Estimated by a model fitted to DFT

{"formula": "cubic TaIr3(111) covered by tetragonal CoPt(101)", "xc": "estimated r2SCAN+rVV10", "separation work [J/m²]": 4.97}
{"formula": "rhombohedral Sb2Te2Se(0001) covered by cubic LaRh2(111)", "xc": "estimated r2SCAN+rVV10", "remark": "this method failed a lab check: work of separation", "separation work [J/m²]": 1.42}
{"formula": "Ni(001) on LaScO3(001)", "xc": "estimated r2SCAN+rVV10", "remark": "this method failed a lab check: a work of adhesion's change between two substrates", "ideal work of separation (W_sep) [J/m²]": 1.84}
{"formula": "A15 Nb3Te(100) covered by hexagonal Ti5Si3(10-10)", "xc": "estimated r2SCAN+rVV10", "separation work [J/m²]": 3.87}
{"formula": "tetragonal CuMnAs(001) covered by rhombohedral As(0001)", "xc": "estimated r2SCAN+rVV10", "separation work [J/m²]": 1.39}
{"formula": "orthorhombic NbB(010) covered by tetragonal Co2B(211)", "xc": "estimated r2SCAN+rVV10", "separation work [J/m²]": 5.1}
{"formula": "trigonal MgBr2(0001) covered by hexagonal La(0001)", "xc": "estimated r2SCAN+rVV10", "remark": "this method failed a lab check: work of separation", "separation work [J/m²]": 0.37}
{"formula": "I4/mcm W2B(101) on P42/mnm MoO2(100)", "xc": "estimated r2SCAN+rVV10", "separation work [J/m²]": 3}
{"formula": "cubic ZnSe(110) covered by orthorhombic InGaN2(100) [wurtzite (11-20)]", "xc": "estimated r2SCAN+rVV10", "separation work [J/m²]": 0.72}
{"formula": "orthorhombic BaNb2O6(021) covered by orthorhombic SrNbO3(010)", "xc": "estimated r2SCAN+rVV10", "remark": "this method failed a lab check: work of separation", "separation work [J/m²]": 1.44}
{"formula": "trigonal IrGe4(0001) covered by CsCl-type TmTl(111)", "xc": "estimated r2SCAN+rVV10", "separation work [J/m²]": 2.68}
{"formula": "bcc Ta(110) covered by cubic LaMg2(100)", "xc": "estimated r2SCAN+rVV10", "separation work [J/m²]": 2.57}